Approximate values: calculated results with some random noise added.

Based on approximate HSE, the impurity segregation energy (interface minus bulk Si0.5Ge0.5) for Mg in place of Ge or Si at the interface of Si0.5Ge0.5 on Si(111) (1.95×10¹⁴ per cm²) (remark: the alloy is an ordered stand-in) is estimated at -0.02 eV.
The predicted impurity segregation energy (interface minus bulk Si0.75Ge0.25) for Bi in place of Ge or Si at the interface of Si0.75Ge0.25 on Si(001) (0.84×10¹⁴ per cm²) (remark: the alloy is an ordered stand-in), using approximate r²SCAN, is about 0.02 eV.
The impurity segregation energy (interface minus bulk GaAs) that approximate r²SCAN assigns to Ge in place of Al or Ga at the interface of Al0.5Ga0.5As on GaAs(001) (0.78×10¹⁴ per cm²) is about 0.06 eV.
For reference, the approximate r²SCAN impurity segregation energy (interface minus bulk Si0.75Ge0.25) for the Si-on-Si0.75Ge0.25(001) heterojunction with In incorporated on an interfacial Ge or Si lattice site (1.66×10¹⁴ per cm²) (remark: the alloy is an ordered stand-in) is about -0.02 eV.
For interstitial Li at the GaAs/Ge(001) interface (1.55×10¹⁴ per cm²), we find the approximate r²SCAN impurity segregation energy (interface minus bulk GaAs) to be -0.28 eV.
Turning to Si0.5Ge0.5 on (111) Si with Te substitution for either Ge or Si at the interface (1.95×10¹⁴ per cm²) (remark: the alloy is an ordered stand-in), the approximate HSE energy of segregation from the silicon interior to the interface amounts to about -0.10 eV.
Checked the approximate r²SCAN impurity segregation energy (interface minus bulk Si0.25Ge0.75) for Te substituting for Ge or Si at the interface of Ge grown on Si0.25Ge0.75(001) (0.79×10¹⁴ per cm²) (remark: the alloy is an ordered stand-in) and got about 0.0 eV.
With approximate r²SCAN, the impurity segregation energy (interface minus bulk In0.5Ga0.5P) for substitutional Mn on the Ga or In site at the In0.5Ga0.5P/GaAs(001) heterointerface (1.56×10¹⁴ per cm²) is -0.06 eV.
The predicted energy of segregation from the silicon interior to the interface for S in place of Ge or Si at the interface of Si0.5Ge0.5 on Si(111) (0.65×10¹⁴ per cm²) (remark: the alloy is an ordered stand-in), using approximate r²SCAN, is 0.0 eV.
For a system consisting of Se incorporated on the As sublattice at the AlAs-on-GaAs(001) interface (1.56×10¹⁴ per cm²), the approximate r²SCAN impurity segregation energy (interface minus bulk AlAs) is 0.08 eV.
For a system consisting of Si0.75Ge0.25 on (001) Si with Bi substitution for either Ge or Si at the interface (0.84×10¹⁴ per cm²) (remark: the alloy is an ordered stand-in), the approximate r²SCAN energy of segregation from the silicon interior to the interface is about -0.1 eV.
With the approximate r²SCAN functional, the impurity segregation energy (interface minus bulk Si0.5Ge0.5) for Si0.5Ge0.5 on (111) Si with S substitution for either Ge or Si at the interface (1.95×10¹⁴ per cm²) (remark: the alloy is an ordered stand-in) works out to about -0.14 eV.
The approximate r²SCAN functional places the energy of segregation from the silicon interior to the interface for Zn in place of Ge or Si at the interface of Si on Si0.75Ge0.25(001) (0.83×10¹⁴ per cm²) (remark: the alloy is an ordered stand-in) at about -0.2 eV.
The short answer is that the approximate r²SCAN impurity segregation energy (interface minus bulk InP) for Zn in place of Al or In at the interface of In0.5Al0.5As on InP(001) (0.72×10¹⁴ per cm²) is about -0.12 eV.
